Estimates, from a fitted model

# ML-estimated lattice constant [Å]; ML-estimated Debye temperature [kelvin]
AgBTe2 [R-3m, #166] | 5.961 176
CuAuI4 [P-42c] | 6.046 126
V2P0.83As0.17C [P63/mmc, #194] | 3.111 694
Ba0.75Mn0.25Se [F-43m, #216] | 8.67 197
F2 [P63/mmc, #194] | 4.390 156
Ti5Ni0.31Sb2.69 [I4/mcm] | 8.94 330
Fe2.2Ti0.8O4 [Fd-3m, #227] | 8.12 490
Se2TbTl [R-3m] | 4.164 181
TbSbO4 [I41/amd, #141] | 7.15 395
Nb0.909B1.92Ga0.08 [P6/mmm, #191] | 3.135 826
CsCuFe0.85Ga0.15F6 [Fd-3m, #227] | 11.05 266
K3GdBi2 [P-3m1] | 6.52 149
ZnIrF6 [R-3] | 5.017 239
Mg2Ge3O3 [R3, #146] | 5.694 428
Mn(CW)2 [P4/mbm, #127] | 5.005 448
TlS4Br3 [Pm-3n, #223] | 9.63 136